Estimates, from a fitted model

# ML-estimated room-temperature thermal conductivity [W/(m K)]; ML-estimated volume per atom [Å³]; ML-estimated melting temperature [K]; ML-estimated Hill shear modulus [gigapascals]
GdCuSeO: 2.0, 16.81, 1800, 37.6
Y2V12P7: 11, 14.02, 2100, 99
BeSnSbP: 7.7, 23.0, 1100, 39.6
EuB4Fe3S12: 2.7, 18.01, 1200, 24.5
In2C2O7: 3.9, 11.28, 1400, 43.2
La0.8836O0.0564Ir3B2: 17, 13.57, 2400, 118
CsAgI2: 0.26, 41.3, 700, 5.5
Ir4N4.1B0.5O0.48: 15, 10.54, 1700, 118
NaAgSe (space group Pnma): 0.69, 21.8, 1100, 17.2
K4Li6B3Sb5S17: 0.9, 23.0, 820, 11.5
GeCu8Te6: 1.1, 21.8, 1100, 22.2
K6GeTe2: 0.74, 40.6, 1000, 6.9
Se0.98S0.02: 1.2, 27.7, 460, 9.4
Zn2Sn: 51, 20.9, 600, 25.6
Ag3SPO3: 0.58, 15.43, 1000, 13.9
ScPSe3.2S0.8: 2.3, 24.5, 1100, 15.7
SrCa5Al3P7: 2.0, 22.8, 1700, 35.9
RbAlSe2: 1.2, 30.7, 1100, 8.7
TmSCl: 3.6, 26.0, 1600, 18.7
La4Y5S13: 1.6, 23.8, 1900, 33.6
Ag3HgI5: 0.30, 35.4, 610, 5.6
TiSe7: 1.0, 25.1, 690, 12.1
SmEuGdLuSi4O14 (space group C2/m): 3.5, 13.09, 2000, 60
HfS (hafnium monosulfide): 23, 17.12, 2500, 88